At the ML model of the study of adsorption in HSE06 (starting from r2SCAN+rVV10's structures) level, the (010) surface plane of AlSi (aluminum silicide) (space group P2/c) shows an E_ads(O) from HSE06 of -1.26 eV.
According to ML-RPBE, intermetallic CeFe9Ga4 (110) (space group I4/mcm) has an energy of adsorption of OH (GGA-RPBE) of -1.20 eV.
At the ML-RPBE level, the (110) surface plane of Li2Cu2ThS4 (lithium copper thorium sulfide) (space group C2/m) shows an energy of adsorption of CO (GGA-RPBE) of -0.39 eV.
At the ML-r²SCAN level, the (112) surface plane of MgW3O8 (magnesium tungsten oxide) (space group C2/m) shows an adsorption energy E_ads of H at the r2SCAN level of -0.40 eV.
At the ML-RPBE level, the (010) surface plane of Tl7Pb3O2 (thallium lead oxide) (space group Cmmm) shows a nitrogen adsorption energy calculated with the RPBE functional of 1.88 eV.
At the ML model of the study of adsorption in HSE06 (starting from r2SCAN's structures) level, the (401) surface of YMoN2 (space group C2/m) shows an E_ads(S) from HSE06 of -1.68 eV.
According to an ML model of the study of adsorption in HSE06 (starting from r2SCAN+rVV10's structures), the (010) surface plane of Ta2NbGe (tantalum niobium germanide) (space group Cmcm) has a ΔE_ads(CO) at the HSE06 level of -2.42 eV.
At the ML-RPBE level, the (10-14) surface of Ca2CMn2 (space group R-3m) shows a sulfur adsorption energy calculated with the RPBE functional of -2.91 eV.
According to ML-RPBE, RhGeS (001) (space group Pbca) has an energy of adsorption of CO (GGA-RPBE) of -1.08 eV.
At the ML-RPBE level, the (100) surface of Ag2SnSe2S (space group Cmc21) shows an energy of adsorption of CO (GGA-RPBE) of -0.06 eV.
According to ML-RPBE, NiGeAs (110) (space group Pmn21) has a nitrogen adsorption energy calculated with the RPBE functional of 1.30 eV.
At the ML model of the study of adsorption in HSE06 (starting from r2SCAN's structures) level, the (10-11) surface plane of MnNiRuGe (manganese nickel ruthenium germanide) (space group P63/mmc) shows an E_ads(H) from HSE06 of -0.73 eV.
According to ML-RPBE, Pd3Ge21Ag2Au10 (001) (space group Pmmm) has an oxygen adsorption energy calculated with the RPBE functional of 1.28 eV.
According to an ML model of the study of adsorption in HSE06 (starting from r2SCAN's structures), the (111) surface plane of Sc10Te19 (scandium telluride) (space group P42/n) has an E_ads(F) from HSE06 of -1.25 eV.
At the ML-r²SCAN level, intermetallic Tm4Au3Ga (001) (space group Pmm2) shows an E_ads of H2O (r2SCAN) of -0.97 eV.
At the ML-RPBE level, Sb2Te2Se (0001) (space group R-3m) shows a hydrogen adsorption energy calculated with the RPBE functional of 1.36 eV.
According to an ML model of the study of adsorption in HSE06+D4 (starting from r2SCAN's structures), the (001) surface plane of Zr2TiN (zirconium titanium nitride) (space group Immm) has an energy change on chlorine adsorption using the HSE06 hybrid functional with Grimme's D4 dispersion of -3.18 eV.
At the ML-RPBE level, the (112) surface of Fe2CoGa (space group P4/mmm) shows a chlorine adsorption energy calculated with the RPBE functional of -1.18 eV.
At the ML model of the study of adsorption in HSE06+D4 (starting from r2SCAN's structures) level, the (100) surface of AgBiS2 (space group Fd-3m) shows an energy change on oxygen adsorption using the HSE06 hybrid functional with Grimme's D4 dispersion of 2.09 eV.
At the ML-r²SCAN level, GeCoNi2 (100) (space group Amm2) shows an E_ads of NH3 (r2SCAN) of -0.98 eV.
At the ML model of the study of adsorption in HSE06 (starting from r2SCAN's structures) level, Cd5Sb4Se (010) (space group Immm) shows a ΔE_ads(NH3) at the HSE06 level of -0.53 eV.
At the ML-r²SCAN level, the (20-1) surface of Pt4Cu (space group C2/m) shows an adsorption energy E_ads of O at the r2SCAN level of 1.12 eV.
At the ML-r²SCAN level, the (102) surface of Li2S (space group P43212) shows an E_ads of CO (r2SCAN) of -0.35 eV.
According to an ML model of the study of adsorption in HSE06+D4 (starting from r2SCAN's structures), the (20-21) surface plane of CaZr6Si4 (calcium zirconium silicide) (space group P-6m2) has an energy change on hydrogen adsorption using the HSE06 hybrid functional with Grimme's D4 dispersion of -1.55 eV.
At the ML model of the study of adsorption in HSE06 (starting from r2SCAN's structures) level, intermetallic CuCo5 (11-21) (space group P-62m) shows a ΔE_ads(CO) at the HSE06 level of -1.76 eV.
According to an ML model of the study of adsorption in HSE06 (starting from r2SCAN's structures), the (0001) surface of YSc2S3 (space group P-3m1) has an E_ads(H) from HSE06 of -1.06 eV.
According to ML-RPBE, intermetallic LiPt (105) (space group P4/mmm) has an energy of adsorption of CO (GGA-RPBE) of -1.78 eV.
At the ML-RPBE level, intermetallic CoPt8 (301) (space group I4/mmm) shows an energy of adsorption of CO (GGA-RPBE) of -1.51 eV.
At the ML-RPBE level, pyrite-type iridium(IV) oxide (111) shows an energy of adsorption of OOH (GGA-RPBE) of 3.60 eV.
According to ML-RPBE, intermetallic LaPdCu2 (010) (space group Pmma) has an energy of adsorption of OH (GGA-RPBE) of -1.61 eV.
At the ML-r²SCAN level, the (111) surface plane of Pt3TlH (platinum thallium hydride) (space group Pm-3m) shows an adsorption energy E_ads of H at the r2SCAN level of -0.68 eV.
At the ML model of the study of adsorption in HSE06 (starting from r2SCAN's structures) level, the (11-21) surface plane of VRuAs (vanadium ruthenium arsenide) (space group P-62m) shows a ΔE_ads(OH) at the HSE06 level of -1.21 eV.